Estimated by a model fitted to DFT

{"formula": "film of Nb(110) on TaSb₂(10-1)", "xc": "estimated r²SCAN+rVV10", "work per unit area to separate the interface into two free surfaces [J m⁻²]": 2.4}
{"formula": "film of PtSi(101) on GdScO₃(100)", "xc": "estimated r²SCAN+rVV10", "remark": "this method failed a lab check: work of separation", "work per unit area to separate the interface into two free surfaces [J m⁻²]": 1.4}
{"formula": "film of ScAl₃(110) on NbSe₃(001)", "xc": "estimated r²SCAN+rVV10", "work per unit area to separate the interface into two free surfaces [J m⁻²]": 1.7}
{"formula": "film of BaNb₄O₆(001) on ScAl₃(111)", "xc": "estimated r²SCAN+rVV10", "work per unit area to separate the interface into two free surfaces [J m⁻²]": 1.4}